Estimates for ideal, clean interfaces

Y₃TaO₇ (010) grown on MgSc₂S₄ (100) was studied in ML-estimated r2SCAN+rVV10, where its work of separation equals 1.71 J/m². Fm-3m HfB12(111) on P63/mmc MoTe2(0001) was studied in ML-estimated r2SCAN+rVV10 (remark: this method failed a lab check: work of separation), where its work of separation equals 0.49 J/m². Within ML-estimated r2SCAN+rVV10, tetragonal YSi₂ (101) grown on cubic GeTe (110) (remark: this method failed a lab check: work of separation) is found to have a work of separation of 1 J/m². R-3m Ti8C5(01-12) on Fm-3m MgSe(100) was studied in ML-estimated r2SCAN+rVV10 (remark: this method failed a lab check: work of separation), where its work of separation equals 1.07 J/m².